Surrogate-model predictions

With ML-r2SCAN+rVV10, we obtain for the beryllium(0001)/strontium yttrium oxide (001) interface (remark: this method failed a lab check: work of separation) a work of separation W_sep of 1.6 J m⁻².